Predictions of a model fitted to DFT for real and hypothetical materials (not simulated directly)

Q: What does ML-HSE06 with spin–orbit coupling give for the junction between Ga₀.₈₇₅Al₀.₁₂₅N and In₀.₁₂₅Al₀.₃₁₂₅Ga₀.₅₆₂₅N grown on AlN(0001) (remark: this method failed a lab check)?
A: The E_v(Al₀.₁₂₅Ga₀.₈₇₅N) - E_v(In₀.₁₂₅Al₀.₃₁₂₅Ga₀.₅₆₂₅N) is -0.1 eV.

Q: What does ML-r2SCAN+rVV10 give for melt-quenched amorphous (In₂O₃)₀.₆₆(Bi₂O₃)₀.₃₄ (remark: a learned potential made the glass)?
A: The formation energy per atom is -1.6 eV/atom.

Q: What does ML-r2SCAN give for the (111) surface of La2WO6 [P212121]?
A: The E_surf is 0.8 J m⁻².

Q: What does ML-r2SCAN+rVV10 give for amorphous As10P10Te80 (remark: a learned potential made the glass)?
A: The mass density ρ_m is 5.4 g cm⁻³.

Task: estimate the ML-r2SCAN+rVV10 result for rhombohedral Al₂O₃(0001)/AgGaTe₂(110) (remark: this method failed a lab check).
Answer: ideal work of separation 0.6 J m⁻²

Task: estimate the ML-r2SCAN result for the (001) surface of Co4VSi [P4/mmm].
Answer: E_surf 2.4 J m⁻²

Q: What does ML-r2SCAN give for the (0001) surface of trigonal Al3 Co6 Hf1 W3 Zn5 [P-3m1]?
A: The E_surf is 1.6 J m⁻².

Task: estimate the ML-r2SCAN+rVV10 with HSE06 band edges result for Ni₂In₃(0001) deposited on NaInS₂(10-14) (remark: this method failed a lab check).
Answer: n-type Schottky barrier 0.5 eV

Q: What does ML-r2SCAN give for a neutral Cu vacancy in La7Cu6RhO21 [R-3] (Cu-rich)?
A: The ΔE_f is 3.0 eV.

Task: estimate the ML-r2SCAN result for Cd2As2O7 [C2/m].
Answer: predicted band gap E_g 2.5 eV

Q: What does ML-r2SCAN give for tetragonal Ca1 F8 Y2 [P4/mmm]?
A: The E_form is -3.9 eV/atom.

Task: estimate the ML-r2SCAN result for a-Cr₇₀Ti₁₄Nb₁₂Zr₄ (at.%) (remark: a learned potential made the glass).
Answer: formation energy per atom 0.4 eV/atom

Q: What does ML-r2SCAN+rVV10 with HSE06 band edges give for Ba_Rb in rhombohedral Dy1 Rb1 S2 [R-3m] (in the growth environment that most promotes this defect) (remark: further charges may be stable)?
A: The defect formation energy at mid-gap is -0.9 eV.

Task: estimate the ML-r2SCAN with hybrid band edges result for amorphous Ti0.8Nd0.2O1.9 on monolayer WSe2 (remark: a learned potential made the glass; this method failed a lab check; 4f levels left out).
Answer: conduction band discontinuity (Ti₀.₈Nd₀.₂O₁.₉ relative to WSe₂) 0.2 eV

Task: estimate the ML-r2SCAN+rVV10 with HSE06 band edges result for Fm-3m Na2Te(110) on Fd-3m Ge(100), fit 2.
Answer: E_v(Na₂Te) - E_v(Ge) -1.8 eV

Task: estimate the ML-PBE0 result for tetragonal Al2 Cd3 O6 [I4/mmm].
Answer: low-frequency dielectric constant 15

Q: What does ML-r2SCAN with HSE06 band edges give for Vac_O in orthorhombic Bi1 La1 O3 [Pnma] (remark: further charges may be stable)?
A: The donor level (1+/0) above E_v is 2.1 eV.

Task: estimate the ML-r2SCAN, quasi-harmonic to first order result for Tl4Sn2As3PO12 [Pnma].
Answer: mean linear thermal expansion coefficient at room temperature from r2SCAN 18 ×10⁻⁶ K⁻¹

Task: estimate the ML-r2SCAN result for Zn5Te4S [P3m1].
Answer: electronic dielectric constant 7.2

Task: estimate the ML-r2SCAN result for hexagonal Na1 Te2 W1 [P6₃/mmc].
Answer: electronic contribution to the dielectric constant from r2SCAN 12

Task: estimate the ML-r2SCAN with hybrid band edges result for the a-AlLuO₃/4H-SiC interface (remark: a learned potential made the glass; this method failed a lab check).
Answer: conduction band discontinuity (AlLuO₃ relative to 4H-SiC) 0.7 eV

Q: What does ML-r2SCAN give for orthorhombic Bi1 K2 O8 V1 W1 [Ibca] (remark: without LO-TO splitting)?
A: The top zone-centre optical mode is 997 cm⁻¹.

Q: What does ML-r2SCAN give for the Ga₂AsP(001)/Fe₃Ge interface?
A: The energy per unit interface area is 2.0 J m⁻².

Q: What does ML-r2SCAN+D3 give for melt-quenched amorphous As₈Te₇₃Se₁₉ (at.%) (remark: a learned potential made the glass)?
A: The predicted bandgap energy with band tails omitted is 0.9 eV.